Crystal	Space group	System	Functional	Remark	Result
P63/mmc Hf2S(0001) on P21/c SrNb2O6(010)	-	-	ML-r2SCAN+rVV10 with HSE06 band edges	this method failed a lab check	n-SBH 0.3 eV
In$_{0.25}$Al$_{0.4375}$Ga$_{0.3125}$N/Al$_{0.6875}$In$_{0.3125}$N heterostructure on a (0001) GaN substrate	-	-	ML-HSE06 + SOC	this method failed a lab check	valence band offset E$_v$(first layer) − E$_v$(second layer) 0.0 eV
AgRb$_3$Si$_4$	No. 59	-	ML-DFT-r2SCAN	-	static k value 11
ordered Ba$_2$NbAl$_{0.5}$In$_{0.5}$O$_6$	No. 1	-	ML-DFT-HSE06	-	electronic part of the relative permittivity (ε$_{el}$) 4.3
Mg2Be3Si	P4332	(110) surface	ML-DFT-r2SCAN	-	surface formation energy 1.1 J/m²
TiPd5Se	P4/mmm	-	ML-DFT-r2SCAN	-	plasma energy 2.7 eV
AlAuTa$_2$	No. 47	-	ML-DFT-r2SCAN	-	predicted electronic band gap 0.0 eV
In$_2$CdO$_4$	No. 227	-	ML-DFT-r2SCAN	-	clamped-ion permittivity ε$_∞$ computed with the r2SCAN functional 4.3
ZnAuRhMg	No. 216	-	ML-DFT-r2SCAN	-	plasma energy 6.5 eV
1L-BiOCl in contact with NiSi$_2$(111)	-	-	ML-r2SCAN+rVV10 with HSE06 band edges	this method failed a lab check	n-SBH -0.1 eV
La3AuAg	P2/m	-	ML-DFT-r2SCAN	-	plasma energy 2.7 eV
HoGdTeS$_2$	No. 162	-	ML-DFT-HSE06	4f levels left out	predicted electronic band gap 2.4 eV